Output of a DFT surrogate.

| Formula | Space group | Case | Functional | Remark | Transition level ε(+1/0) measured from the VBM [eV] |
|---|---|---|---|---|---|
| Rh2O3(II)-type chromia | - | P replacing Cr (P_Cr) | ML-DFT-HSE06 | further charges may be stable | 2.80 |
| W₁₂CrSc₁₁O₄₈ | P2/m, No. 10 | O self-interstitial (Oᵢ) | ML-r2SCAN with HSE06 band edges | further charges may be stable | 0.46 |
| SrNb2O6 | P21/c | Cr on Nb's site | ML-DD-RSH-CAM | further charges may be stable | 1.43 |
| ordered Ga₀.₇₅Al₀.₂₅N | Pm, No. 6 | Si replacing Ga (Si_Ga) | ML-r2SCAN with HSE06 band edges | further charges may be stable | 3.70 |
| SnCa₄S₅ | C2/m, No. 12 | Al replacing Sn (Al_Sn) | ML-r2SCAN+rVV10 with HSE06 band edges | further charges may be stable | 1.86 |
| Sr3GaSb3 | Cmce | interstitial Sr | ML-DFT-HSE06 | further charges may be stable | 0.67 |
| NaCsTe | P4/nmm, No. 129 | F replacing Te (F_Te) | ML-r2SCAN+rVV10 with HSE06 band edges | further charges may be stable | 2.18 |
| CdSbP | C2, No. 5 | O replacing P (O_P) | ML-DD-RSH-CAM | further charges may be stable | 0.65 |
| C₉H₄Ag₂N₂O₃ | C2/c, No. 15 | F replacing O (F_O) | ML-DD-RSH-CAM | further charges may be stable | 1.27 |
| Zr₂SO₁₂P₂ | Pbcn, No. 60 | S antisite on the Zr site (S_Zr) | ML-DFT-HSE06 | further charges may be stable | 1.36 |
| PtS2 | R3m | Cl on S's site | ML-DFT-HSE06 | further charges may be stable | 1.09 |
| C₁₀H₆N₂O₄ | P1̄, No. 2 | S replacing O (S_O) | ML-DD-RSH-CAM | further charges may be stable | 0.62 |
| Dy3ONSe2 | C2/m | O vacancy | ML-r2SCAN with HSE06 band edges | further charges may be stable; 4f levels left out | 2.48 |
| CdAg₂GeTe₂Se₂ | C2, No. 5 | Ga replacing Cd (Ga_Cd) | ML-DFT-HSE06 | further charges may be stable | 0.79 |
| Ga₂Ca₅As₆ | Pbam, No. 55 | Ge replacing As (Ge_As) | ML-r2SCAN with HSE06 band edges | further charges may be stable | 0.01 |
| Lu2Bi2Hf3O12 | P-1 | W on Hf's site | ML-DFT-HSE06 | further charges may be stable | 2.97 |
| InGa2N3 | Cmc21 | N on Ga's site | ML-DFT-HSE06 | further charges may be stable | 1.71 |
| SnMgAs₂ | I4̄2d, No. 122 | As antisite on the Sn site (As_Sn) | ML-DFT-HSE06 | further charges may be stable | 1.02 |
| ordered In₀.₇₅Al₀.₂₅N | Cm, No. 8 | H in an interstitial position (Hᵢ) | ML-r2SCAN with HSE06 band edges | further charges may be stable | 1.38 |
| scandium(III) sulfide (Sc₂S₃) | C2/m, No. 12 | Cl replacing S (Cl_S) | ML-r2SCAN with HSE06 band edges | further charges may be stable | 1.89 |
| MgBaSe₂ | Cm, No. 8 | Al replacing Mg (Al_Mg) | ML-DFT-HSE06 | further charges may be stable | 2.61 |
| BaCa2Si3O9 | P-1 | Li on Ca's site | ML-DFT-HSE06 | further charges may be stable | 0.28 |
| ordered Ga₀.₈₇₅Al₀.₁₂₅Sb | F4̄3m, No. 216 | Si replacing Ga (Si_Ga) | ML-DFT-HSE06 | further charges may be stable | 0.95 |
| GaAl4P5 | Imm2 | Cr on Ga's site | ML-DFT-HSE06 | further charges may be stable | 0.43 |
| cesium zirconate (Cs₂ZrO₃) | Cmcm, No. 63 | O vacancy (V_O) | ML-r2SCAN with HSE06 band edges | further charges may be stable | 3.85 |
| BeZn₂O₃ | Imm2, No. 44 | Ga replacing Be (Ga_Be) | ML-r2SCAN with HSE06 band edges | further charges may be stable | 3.52 |
| antimony telluride (Sb₂Te₃) | R3̄m, No. 166 | F replacing Te (F_Te) | ML-DD-RSH-CAM | further charges may be stable | 0.29 |
| indium monoselenide (InSe) | C2/m, No. 12 | Cl replacing Se (Cl_Se) | ML-DFT-HSE06 | further charges may be stable | 1.57 |
| RbHfF5 | Cmce | Ba on Rb's site | ML-DFT-HSE06 | further charges may be stable | 7.97 |
| Zn4Se3Te | P-43m | Se on Zn's site | ML-DFT-HSE06 | further charges may be stable | 0.38 |
| Ba4ZrTi3O12 | P21 | Ni on Zr's site | ML-r2SCAN with HSE06 band edges | further charges may be stable | 0.73 |
| AlGaBeSe₄ | I4̄, No. 82 | C replacing Ga (C_Ga) | ML-DFT-HSE06 | further charges may be stable | 1.51 |